Neural-network predictions (not simulated directly):

When intermetallic Ti2CrPd9 (P4/mmm) is calculated with ML-r²SCAN, the bare plasma frequency ωpl is 2.98 eV.

We ran ML-r²SCAN on the titanium molybdenum nickel phosphide TiMo2NiP4 (P-3m1) and found that its bare plasma frequency ωpl is 2.91 eV.